A fitted model's guesses for known or invented materials

crystal; symmetry; theory; wavelength of the dip in R(λ) [nm]
VNiRhCu; I-4m2; ML-r²SCAN; 526
Zr2TcGe; P4/mmm; ML-r²SCAN; 487
HfTaTe4; C2/m; ML-r2SCAN+rVV10; 488
CaMn2P2; I4/mmm; ML-r²SCAN; 470
PtAu4Zn2Al; R-3m; ML-r²SCAN; 474
Sr6SbSe3S2; C2/m; ML-r2SCAN+rVV10; 566
Cs4Mg3Ga3Hg2Pt3; Pnma; ML-r²SCAN; 473
CoTiSi; F-43m; ML-r²SCAN; 510
Hf3Pd2CuAl3; P-62m; ML-r²SCAN; 505
TiIr2Mg; Fm-3m; ML-r²SCAN; 496
La2Zn15Ag2; R-3m; ML-r²SCAN; 663
InTiIrPt; I-4m2; ML-r²SCAN; 583